At the ML-r2SCAN+rVV10 level, Sr2SiS4 (P21/m) (remark: without LO-TO splitting) shows a top zone-centre optical mode of 552 cm^-1.
At the ML-HSE level, a (110) slab of Ag2ZnSiTe4 (I-4) (from the bulk band edges) shows a VBM depth below vacuum of 5.71 eV.
According to ML-r2SCAN+rVV10, GeSiTe2 (R3m) has an effective mass of electrons of 0.243 m₀.
According to ML-r²SCAN, Ca3Zn2CuN3 (Fmm2) has an estimated band gap of 0.06 eV.
According to ML-r²SCAN, crystalline Cu/a-ZrO2 (remark: a learned potential made the glass; this method failed a lab check) has an effective work function of 4.18 eV.
At the ML-r2SCAN+rVV10 level, CdSe(110) (F-43m) covered by V8N(100) (P42/mnm) (remark: this method failed a lab check) shows a work of separation (WoS) of 2.39 J/m^2.
At the ML-r2SCAN with HSE06 band edges level, Al on Si's site in Cu2SiSe3 (Cc) (in the growth that favours it most) (remark: further charges may be stable) shows an E_form (EF at midgap) of -0.03 eV.
According to ML-r2SCAN+rVV10, a-As27Ge12Ti61 (remark: a learned potential made the glass) has an E of 126 GPa.
According to ML-r2SCAN+rVV10, Sc4Ni2Pt (R-3m) has a shear modulus of 41.3 GPa.
According to ML-r²SCAN, a (310) slab of Te4PdSi (P4/mcc) has an electron work function of 4.83 eV.
According to ML-r²SCAN, ScGa7Nb8O32 (Cm) has a r2SCAN electronic dielectric constant of 4.31.
According to ML-r²SCAN, V9Zn6Cu4Bi2 (Cmmm) has a bulk modulus B0 of 79 GPa.